Machine-learning estimates, not calculations

Cmmm Ta5B6(010) on top of Pnma GeS(100) / ML-predicted r²SCAN+rVV10 (remark: this method failed a lab check: work of separation) / work of separation: 1.23 J/m²
La(111) deposited on rutile-structured SiO2(100) / ML-predicted r²SCAN+rVV10 (remark: this method failed a lab check: a work of adhesion's change between two substrates) / work of separation: 0.91 J/m²
Mo(110) deposited on NbSi2(0001) / ML-predicted r²SCAN+rVV10 (remark: this method has passed no lab check, and failed one on pairs that react) / work of separation: 4.68 J/m²
Fd-3m NdPt2(111) on top of Ibam Ti6Ge5(110) / ML-predicted r²SCAN+rVV10 / work of separation: 3.25 J/m²
P21/m MoTe2(001) on top of Cmcm SrSn(001) / ML-predicted r²SCAN+rVV10 / work of separation: 0.63 J/m²
Fm-3m NbN(100) on top of I4/mcm Ta2Ni(101) / ML-predicted r²SCAN+rVV10 / work of separation: 3.86 J/m²
Im-3 IrAs3(100) on top of Fm-3m MgSe(100) / ML-predicted r²SCAN+rVV10 / work of separation: 0.39 J/m²
P4/mmm FeNi(001) on I41/a BaWO4(001) / ML-predicted r²SCAN+rVV10 (remark: this method failed a lab check: work of separation) / work of separation: 1.12 J/m²
Fm-3m Co(100) on top of Pnnm Pd2B(101) / ML-predicted r²SCAN+rVV10 / work of separation: 3.8 J/m²
Pm-3n Nb3Au(111) on top of I-4 Ni3P(110) / ML-predicted r²SCAN+rVV10 / work of separation: 3.71 J/m²
Fd-3m NdMg2(100) on Pm-3m SrHg(100) / ML-predicted r²SCAN+rVV10 / work of separation: 1.7 J/m²
Fm-3m NdS(100) on Pa-3 PtP2(100) / ML-predicted r²SCAN+rVV10 (remark: this method failed a lab check: work of separation) / work of separation: 2.03 J/m²
Fm-3m TaC(100) on top of I222 Ag2BaSnS4(001) / ML-predicted r²SCAN+rVV10 (remark: this method failed a lab check: work of separation) / work of separation: 0.85 J/m²
Cmcm V2B3(010) on top of Fm-3m VH2(111) / ML-predicted r²SCAN+rVV10 / work of separation: 3.74 J/m²
Sb(0001) on CaMoO4(112) (scheelite structure) / ML-predicted r²SCAN+rVV10 (remark: this method failed a lab check: a work of adhesion's change between two substrates) / work of separation: 0.3 J/m²
P4/mmm SrNb4O6(001) on top of Pm-3m ScF3(100) / ML-predicted r²SCAN+rVV10 (remark: this method failed a lab check: work of separation) / work of separation: 1.59 J/m²
Fe(110) deposited on NiSi(111) / ML-predicted r²SCAN+rVV10 (remark: this method has passed no lab check, and failed one on pairs that react) / work of separation: 4.07 J/m²
P6/mmm FeSn(10-10) on top of P-31m Ta2N(0001) / ML-predicted r²SCAN+rVV10 / work of separation: 3.62 J/m²
I-42d CuAlS2(101) on P-3m1 Pr2O2Se(01-11) / ML-predicted r²SCAN+rVV10 / work of separation: 0.73 J/m²
R-3m PtTe(0001) on top of Cmcm CaSO4(100) / ML-predicted r²SCAN+rVV10 (remark: this method failed a lab check: work of separation) / work of separation: 0.25 J/m²
P-3m1 Sc2C(0001) on top of I4/mmm Ba3In2O6(001) / ML-predicted r²SCAN+rVV10 (remark: this method failed a lab check: work of separation) / work of separation: 3.12 J/m²
I4/mmm NbGa3(001) on F-43m GaAs(100) / ML-predicted r²SCAN+rVV10 (remark: this method failed a lab check: work of separation) / work of separation: 1.74 J/m²
Pnma TlAgTe(100) on I4/mmm La2O2Te(101) / ML-predicted r²SCAN+rVV10 / work of separation: 0.61 J/m²
P4/mcc NbTe4(110) on Pm-3m TlCl(110) / ML-predicted r²SCAN+rVV10 (remark: this method failed a lab check: work of separation) / work of separation: 0.26 J/m²